Task: estimate the ML-r2SCAN+rVV10 result for Ti$_{3}$Se$_{4}$(10-10)/CsS(101), coincidence cell 2 (remark: this method failed a lab check).
Answer: work of separation 0.99 J/m²

Task: estimate the ML-r2SCAN+rVV10 result for R-3m CaCN2(11-20) on P63/mmc Ti2AlC(0001) (remark: this method failed a lab check).
Answer: work of separation 2.04 J/m²

Task: estimate the ML-r2SCAN+rVV10 result for Pt(111)/KNdO$_{2}$(0001) [R-3m] (remark: this method failed a lab check).
Answer: work of separation 0.63 J/m²

Q: What does ML-r2SCAN+rVV10 give for Si(100)/TiN(100) (remark: this method failed a lab check)?
A: The work of separation is 1.55 J/m².

Task: estimate the ML-r2SCAN+rVV10 result for Pd$_{2}$Si(11-21)/SrTa$_{2}$O$_{6}$(100) (remark: this method failed a lab check).
Answer: work of separation 0.89 J/m²

Task: estimate the ML-r2SCAN+rVV10 result for ThSe(100)/ScSi(010) (remark: this method failed a lab check).
Answer: work of separation 1.34 J/m²

Task: estimate the ML-r2SCAN+rVV10 result for SnTe(100)/LaSe(100) (remark: this method failed a lab check).
Answer: work of separation 1.03 J/m²

Task: estimate the ML-r2SCAN+rVV10 result for Fm-3m Ba2MgWO6(110) on Fm-3m HfO2(111) (remark: this method failed a lab check).
Answer: work of separation 1.25 J/m²

Q: What does ML-r2SCAN+rVV10 give for BiOI(001)/TiO$_{2}$(112) [I4$_{1}$/amd] (remark: this method failed a lab check)?
A: The work of separation is 0.23 J/m².

Q: What does ML-r2SCAN+rVV10 give for Cc Cu2GeS3(010) on P63/mmc BN(0001) (remark: this method failed a lab check)?
A: The work of separation is 0.26 J/m².

Task: estimate the ML-r2SCAN+rVV10 result for Rb$_{2}$O(110)/ZnO(0001)A (remark: this method failed a lab check).
Answer: work of separation 1.60 J/m²

Task: estimate the ML-r2SCAN+rVV10 result for Ag(110)/Au$_{2}$O$_{3}$(110) (remark: this method failed a lab check).
Answer: work of separation 2.50 J/m²

Task: estimate the ML-r2SCAN+rVV10 result for I4/mmm Dy2O2Te(102) on Fm-3m SrO(100) (remark: this method failed a lab check).
Answer: work of separation 0.86 J/m²

Task: estimate the ML-r2SCAN+rVV10 result for R-3m RbErS2(10-14) on Cmcm Sr2V2O7(010) (remark: this method failed a lab check).
Answer: work of separation 0.66 J/m²

Q: What does ML-r2SCAN+rVV10 give for Mo$_{3}$B$_{2}$(100)/FeSi(100) (remark: this method failed a lab check)?
A: The work of separation is 5.06 J/m².

Task: estimate the ML-r2SCAN+rVV10 result for Cmcm ScSi(001) on P2/c YTaO4(001) (remark: this method failed a lab check).
Answer: work of separation 1.30 J/m²

Task: estimate the ML-r2SCAN+rVV10 result for WSi$_{2}$(001)/RbSmO$_{2}$(0001) (remark: this method failed a lab check).
Answer: work of separation 0.38 J/m²

Task: estimate the ML-r2SCAN+rVV10 result for InAs(110)/Bi$_{2}$O$_{2}$S(021) (remark: this method failed a lab check).
Answer: work of separation 0.53 J/m²

Task: estimate the ML-r2SCAN+rVV10 result for Bi$_{2}$Te$_{2}$S(0001)/CdTe(110) (remark: this method failed a lab check).
Answer: work of separation 0.20 J/m²

Q: What does ML-r2SCAN+rVV10 give for BaPdS$_{2}$(010)/BaAl$_{2}$Te$_{4}$(100) (remark: this method failed a lab check)?
A: The work of separation is 0.30 J/m².

Q: What does ML-r2SCAN+rVV10 give for hexagonal ZnS(10-10) [4H polytype]/BiO$_{2}$(111) (remark: this method failed a lab check)?
A: The work of separation is 1.22 J/m².

Q: What does ML-r2SCAN+rVV10 give for Ca$_{3}$BN$_{3}$(100)/Y$_{2}$SiO$_{5}$(20-1) (remark: this method failed a lab check)?
A: The work of separation is 1.46 J/m².

Task: estimate the ML-r2SCAN+rVV10 result for AlN(10-10)/NdS$_{2}$(100) (remark: this method failed a lab check).
Answer: work of separation 1.07 J/m²

Task: estimate the ML-r2SCAN+rVV10 result for Cc Cu2SiS3(010) on Pbcn CaNb2O6(010) (remark: this method failed a lab check).
Answer: work of separation 1.05 J/m²